Approximate values: calculated results with some random noise added.

When monolayer ZrSeS stacked on monolayer MoTe$_{2}$ is treated with approximate r²SCAN+rVV10 with HSE06 band edges, the electron barrier from the lower sheet into the upper is -0.80 eV.
Our approximate r²SCAN estimate of the segregation energy (from the interior of Al0.25Ga0.75N) for the B-for-Al or B-for-Ga substitution at the heterointerface of Al$_{0.25}$Ga$_{0.75}$N on (0001)-oriented GaN (0.71×10¹⁴ per cm²) is about 0.06 eV.
Here the shift of the electron barrier for In substituting for Si in atomic layer 2 of the interface between amorphous Ti$_{0.33}$Si$_{0.67}$ and Si (site 4, coordinated by 1 Ti and 4 Si, sample 1) is given by approximate r²SCAN (VASP, relaxed, spin orbit: False) as 0.21 eV.
In this work, the binding energy (positive if they attract) (Te_Si(+2) + Zn_Si(-2) → Te_Si–Zn_Si(0)) for a complex of Zn at a substitutional site and Te at a substitutional site in silicon (Si) at the approximate HSE06 level is 2.42 eV.
Property: hole barrier from the first layer into the second; system: the In$_{0.8125}$Ga$_{0.1875}$As–GaAs$_{0.3125}$Sb$_{0.6875}$ heterointerface, pseudomorphic on In$_{0.6875}$Ga$_{0.3125}$As(001); approximate HSE06 + SOC value: about -0.44 eV.
Approximate PBE0 puts the transition level above valence band (+1/0) for a complex of a N self-interstitial and substitutional Ga on the Al site in aluminum nitride (AlN) at 2.42 eV.
For R-3m YOF(0001) on P4/nmm BiOBr(001), the work of separation at the approximate r²SCAN+rVV10 level of theory is 0.2 J/m².
Note on a complex of a Zr-site vacancy and substitutional P on the Si site in tetragonal zirconium orthosilicate (ZrSiO$_{4}$) (No. 141) (remark: P_Si–v_Zr can rearrange into a lower defect): metastable transition level above valence band (-2/-3) with approximate r²SCAN is 1.16 eV.
As for the B-for-Al or B-for-Ga substitution at the heterointerface of Al$_{0.25}$Ga$_{0.75}$N on (0001)-oriented GaN (2.85×10¹⁴ per cm²), the energy relative to the main interface site (in place of Ga, in the interior of GaN) with approximate HSE06 comes out at 0.11 eV.
The approximate HSE06 number for the binding energy (positive if they attract) (between neutral defects) of a complex of substitutional Sn on the Ga site and substitutional S on the As site in gallium(III) arsenide (GaAs) is 0.5 eV.
